Ba₂MgCu₂O₄F₂ [I4/mmm, tetragonal]
functional: ML-r2SCAN
hole eff. mass: 0.61 mₑ